Learned estimates of DFT results.

With ML-r2SCAN+rVV10 with HSE06 band edges, we obtain for the YGa2(0001) [P6/mmm]/GaSb(111)A [F-43m] interface, lattice match 3 (remark: this method failed a lab check) a barrier height ΦBn of 0.42 eV. With ML-r2SCAN+rVV10 with HSE06 band edges, we obtain for the LaZn5(11-21) [P6/mmm]/MgGeN2(010) [Pna21] interface (remark: this method failed a lab check) a barrier height ΦBn of 1.81 eV.